formula & space group & case & functional & vacuum work function [eV] \\
\hline
Cu$_{3}$Nb(PO$_{4}$)$_{4}$ & Pm & (110)-oriented surface & ML-DFT-r2SCAN & 7.10 \\